Estimates for ideal, clean interfaces

Compound	Method	Remark	Work of separation [J/m²]
cubic MgAu(110) covered by cubic LaSe(100)	ML-predicted r2SCAN+rVV10	-	1.2
ZnGa2O4(001) (spinel type)/Nb(110) interface	ML-predicted r2SCAN+rVV10	this method failed a lab check: a work of adhesion's change between two substrates	1.9
orthorhombic SrGd2O4(001) covered by tetragonal BaTiO3(110)	ML-predicted r2SCAN+rVV10	-	2
tetragonal WSi2(001) covered by cubic Yb(111)	ML-predicted r2SCAN+rVV10	-	3
Pm-3m NbRh3(111) on F-43m ZnS(110)	ML-predicted r2SCAN+rVV10	this method failed a lab check: work of separation	1.9
chalcopyrite AgAlTe2(101) covered by orthorhombic Ag5SbS4(110)	ML-predicted r2SCAN+rVV10	-	0.6
B2 HoHg(111) covered by cubic V3Sn(111)	ML-predicted r2SCAN+rVV10	-	3
α-Ta(100) covered by hexagonal Nb2AlC(0001)	ML-predicted r2SCAN+rVV10	-	4.3
I4/mmm Gd2BiO2(101) on I4/mmm TiAl3(001)	ML-predicted r2SCAN+rVV10	-	1.8
tetragonal Nb5Ge3(101) covered by α-Al(111)	ML-predicted r2SCAN+rVV10	-	3
rhombohedral MgPSe3(0001) covered by trigonal MgBr2(0001)	ML-predicted r2SCAN+rVV10	-	0.2
Cmcm ZrGe2(010) on P63/mcm Hf5Al3N(10-10)	ML-predicted r2SCAN+rVV10	-	3.4